Estimated by a model fitted to DFT

β-gallia [C2/m], migration of the As_O–V_O pair, 1+ charge state
functional: ML-predicted r²SCAN
migration barrier: 2.68 eV

In2O3 [Ia-3], Re migration by the interstitial mechanism, bixbyite, charge +4
functional: ML-r²SCAN
migration barrier: 1.82 eV

tetragonal stannous oxide [P4/nmm], tantalum interstitial migration, 3+ charge state
functional: ML-estimated r²SCAN
migration barrier: 1.32 eV

3C-carborundum [F4̄3m], migration of the Bi_C–V_C pair, neutral charge state
functional: ML-predicted HSE06
migration barrier: 5.82 eV

zircon-type ZrSiO₄ [I4₁/amd], bromine interstitial migration, 1+ charge state
functional: ML-predicted r²SCAN
migration barrier: 0.31 eV

C [Fd-3m], As migration by the vacancy mechanism, diamond-cubic, on C's site, paired with a vacancy of C, charge +2
functional: surrogate r²SCAN
migration barrier: 9.22 eV

fluorite-type calcium difluoride [Fm3̄m], migration of the Sn_Ca–V_Ca pair, 2- charge state
functional: ML-predicted r²SCAN
migration barrier: 2.05 eV

α-quartz silicon dioxide [P3₂21], gold interstitial migration, 3+ charge state
functional: ML-estimated HSE06
migration barrier: 0.75 eV

β-trisilicon tetranitride [P6₃/m], magnesium interstitial migration, neutral charge state
functional: ML-estimated HSE06
migration barrier: 0.34 eV

wurtzite gallium(III) nitride [P6₃mc], molybdenum interstitial migration, neutral charge state
functional: estimated r²SCAN
migration barrier: 1.66 eV

zircon-type hafnium orthosilicate [I4₁/amd], molybdenum interstitial migration, neutral charge state
functional: ML-r²SCAN
migration barrier: 0.93 eV

diamond-cubic germanium [Fd3̄m], migration of the Ru_Ge–V_Ge pair, 2+ charge state
functional: estimated r²SCAN
migration barrier: 1.67 eV

zinc-blende gallium(III) arsenide [F4̄3m], migration of the C_As–V_As pair, 2+ charge state
functional: ML-estimated r²SCAN
migration barrier: 2.33 eV

zinc-blende ZnTe [F4̄3m], cadmium interstitial migration, 2+ charge state
functional: estimated r²SCAN
migration barrier: 0.54 eV

α-quartz germanium oxide [P3₁21], nitrogen interstitial migration, 3- charge state
functional: surrogate r²SCAN
migration barrier: 1.56 eV

bixbyite yttrium(III) oxide [Ia3̄], cobalt interstitial migration, 2+ charge state
functional: estimated HSE06
migration barrier: 1.14 eV